Values estimated by a neural network for known or invented materials (not simulated directly).

We ran ML-DFT (r2SCAN) on Na<sub>2</sub>Pb<sub>3</sub>HfS<sub>6</sub> in C2/m, No. 12 and found that its m<sub>h</sub> is 0.4 mₑ.

We ran ML-r2SCAN+rVV10 on CaPb<sub>2</sub>GeSe<sub>4</sub> in P2<sub>1</sub>2<sub>1</sub>2<sub>1</sub>, No. 19 and found that its m<sub>h</sub> is 0.5 mₑ.

We ran ML-r2SCAN+rVV10 on ordered Si<sub>0.5</sub>Ge<sub>0.5</sub>SeS in P321, No. 150 and found that its m<sub>h</sub> is 1.8 mₑ.

When Ba2CdP2 in Cmc21 is calculated with ML-r2SCAN+rVV10, the m<sub>h</sub> is 0.5 mₑ.

When MnAl2I8 in C2/m is calculated with ML-r2SCAN+U+rVV10, the m<sub>h</sub> is 3 mₑ.

We ran ML-DFT (r2SCAN) on CaYO(BO<sub>3</sub>) in Cc, No. 9 and found that its m<sub>h</sub> is 4 mₑ.

We ran ML-r2SCAN+U on Ca<sub>3</sub>CrFe<sub>2</sub>P<sub>3</sub>O<sub>15</sub> in C2/c, No. 15 and found that its m<sub>h</sub> is 11 mₑ.

When C<sub>4</sub>H<sub>6</sub>N<sub>2</sub>OS in P2<sub>1</sub>2<sub>1</sub>2<sub>1</sub>, No. 19 is calculated with ML-r2SCAN+rVV10, the m<sub>h</sub> is 6 mₑ.

We ran ML-r2SCAN+U on Rb2SbCl5·H2O in Pnma and found that its m<sub>h</sub> is 5 mₑ.

When SrAsSbO<sub>6</sub> in P-31c, No. 163 is calculated with ML-DFT (r2SCAN), the m<sub>h</sub> is 7 mₑ.

We ran ML-DFT (r2SCAN) on SrAl<sub>2</sub>Ti<sub>2</sub>O<sub>8</sub> in P-3, No. 147 and found that its m<sub>h</sub> is 9 mₑ.

When ZrNiSnMo3O13 in P42nm is calculated with ML-r2SCAN+U, the m<sub>h</sub> is 6 mₑ.

When ordered Sr<sub>0.25</sub>Ca<sub>0.75</sub>S in Cmmm, No. 65 is calculated with ML-DFT (r2SCAN), the m<sub>h</sub> is 0.9 mₑ.

When H<sub>12</sub>C<sub>6</sub>S<sub>2</sub>N<sub>3</sub> in P-1, No. 2 is calculated with ML-r2SCAN+rVV10, the m<sub>h</sub> is 6 mₑ.

When Nb2Sn2Bi3Au3O18 in P321 is calculated with ML-DFT (r2SCAN), the m<sub>h</sub> is 2.2 mₑ.

When strontium aluminum niobate (Sr<sub>2</sub>AlNbO<sub>6</sub>) in R-3m, No. 166 is calculated with ML-DFT (r2SCAN), the m<sub>h</sub> is 1.8 mₑ.

When Mn<sub>3</sub>Zn<sub>4</sub>CrF<sub>28</sub> in I4<sub>1</sub>/amd, No. 141 is calculated with ML-r2SCAN+rVV10, the m<sub>h</sub> is 7 mₑ.

When Cu<sub>2</sub>Co(PO<sub>4</sub>)<sub>2</sub> in F222, No. 22 is calculated with ML-r2SCAN+U, the m<sub>h</sub> is 9 mₑ.

When RbLiYF<sub>5</sub> in P2<sub>1</sub>/c, No. 14 is calculated with ML-DFT (r2SCAN), the m<sub>h</sub> is 16 mₑ.

When YScWO6 in P-31c is calculated with ML-r2SCAN+U, the m<sub>h</sub> is 4 mₑ.

We ran ML-r2SCAN+U on Al<sub>5</sub>P<sub>6</sub>SnO<sub>24</sub> in R3, No. 146 and found that its m<sub>h</sub> is 14 mₑ.

We ran ML-DFT (r2SCAN) on K<sub>3</sub>TiAsSe<sub>6</sub>O<sub>24</sub> in P6<sub>3</sub>/m, No. 176 and found that its m<sub>h</sub> is 12 mₑ.

We ran ML-r2SCAN+U on Fe2(TeO4)3 in P21/c and found that its m<sub>h</sub> is 6 mₑ.

When C<sub>12</sub>H<sub>38</sub>CuN<sub>16</sub>O<sub>12</sub> in P-1, No. 2 is calculated with ML-r2SCAN+rVV10, the m<sub>h</sub> is 25 mₑ.